# Neural-network predictions for known or invented materials

Na5SiBiAs2 (space group Pnma) (temperature: 300) was studied in ML-r2SCAN, where its mean lattice thermal conductivity with one isotope of each element at 300 K by the Boltzmann equation in r2SCAN equals 0.6 W/(m K). Within ML-r2SCAN+U, CoAsO4 (space group I41md) (T = 300 K) is found to have an isotopically pure lattice thermal conductivity of 36 W/(m K).